These calculated values have been blurred a little, so none is exact.

Method: approximate DFT-HSE06; property: binding energy (positive if they attract) (between neutral defects); structure: B_{C}-Ga_{Si} in 4H-silicon carbide; value: 1.21 eV.
The approximate DFT-r2SCAN top of the highest hop in which the guest moves for ruthenium-vacancy-assisted migration of ruthenium-site silicon in hcp ruthenium is 0.42 eV.
Method: approximate r²SCAN+rVV10 with HSE06 band edges; property: valence offset (film less substrate); structure: HfZrO4 (110) (P-1) [baddeleyite (110)] with a Zn2V2O7 (110) (C2/m) overlayer; value: 0.38 eV.
Next is HgCdO2 (11-1) (C2/m) with a SrN2O6 (100) (Pa-3) overlayer, where approximate r²SCAN+rVV10 with HSE06 band edges puts the conduction offset (film less substrate) at 0.6 eV.
The approximate DFT-HSE06 result for the binding energy (positive if they attract) (between neutral defects) of O_{As}-V_{As} in cubic aluminum arsenide (remark: the host may rearrange around O_As–v_As(0); O_As–v_As can rearrange into a lower defect) is 1.82 eV.
